Rough figures, taken from calculations and perturbed at random

- β-Ga2O3, Al_Ga-S_O complex: approximate HSE06 (remark: Al_Ga–S_O(+6) can rearrange into a lower defect; Al_Ga–S_O(+6) may not be converged; the host may rearrange around Al_Ga–S_O(+6); S_O(+4) may not be converged; the host may rearrange around S_O(+4)) binding energy with the Fermi level at the host's own trapped hole's level 0.55 eV
- monoclinic HfO2 in P21/c, interstitial F next to interstitial H: approximate HSE06 (remark: F_i–H_i can rearrange into a lower defect; the host may rearrange around F_i(0); F_i can rearrange into a lower defect) stabilization energy of the pair in F_i(0) + H_i(+1) → F_i–H_i(+1) 0.56 eV
- monoclinic ZrO2, Ca on Zr's site next to a vacancy of O: approximate HSE06 (remark: the host may rearrange around Ca_Zr–v_O(+2); a lower state of Ca_Zr–v_O(+2) may be missing; the host may rearrange around Ca_Zr(0)) charge-conserving binding energy for Ca_Zr(0) + v_O(+2) → Ca_Zr–v_O(+2) 0.94 eV
- antiferrodistortive SrTiO3, complex of F substituting for O and a V_Sr vacancy: approximate HSE06 (remark: sensitive to the host's soft mode; the perfect host can distort, which the reference lacks; the host may rearrange around F_O–v_Sr(+2); a lower state of F_O–v_Sr(+2) may be missing; the host may rearrange around v_Sr(0)) binding energy associated with F_O(+1) + v_Sr(0) + h⁺ → F_O–v_Sr(+2) 0.34 eV